# A fitted model's guesses for known or invented materials

With ML-DFT-r2SCAN, we obtain for Al2AuNi (P4/mmm) an E_f of -0.48 eV atom⁻¹.
With ML-r2SCAN+rVV10, we obtain for GaK4S4Sb3Se4 (P-1) an E_f of -0.89 eV atom⁻¹.
With ML-DFT-r2SCAN, we obtain for Al5Pd2Zr (I4/mmm) an E_f of -0.70 eV atom⁻¹.
With ML-r2SCAN+rVV10, we obtain for GeIrNi2Pb (F-43m) an E_f of 0.01 eV atom⁻¹.